Crystal  Symmetry  Case  Theory  Result
Li2ZnSiS4  Pmn21  Li migration by the vacancy mechanism, charge: 1, path: the easiest  ML-HSE06 on a learned potential's paths  migration barrier 0.56 eV
Ag(001) on LiYF4(112) (scheelite structure)  -  -  ML-r2SCAN+rVV10 with HSE06 band edges  electron barrier 3.87 eV